Surrogate-model predictions

monoclinic HfO2, interstitial Lu atoms with charge +3 by surrogate r2SCAN → migration energy 2.25 eV
SnO2 [P42/mnm], In interstitial with charge +1, rutile by ML-predicted r2SCAN → migration barrier 0.59 eV
In2O3 [Ia-3], Fe_int [0], bixbyite by surrogate r2SCAN → activation energy for migration 0.82 eV
SiC [F-43m], interstitial Zr diffusion, 3C, charge 0 by ML-predicted HSE06 → hopping barrier for long-range diffusion 1.74 eV